| Compound | Space group | Method | ε_2 at 1.5 eV excluding the intraband (Drude) term |
|---|---|---|---|
| Zr5Ge2Sb2 | No. 63 | ML-r2SCAN+rVV10 | 21 |
| Y4Al2Te | No. 122 | ML-DFT-r2SCAN | 22 |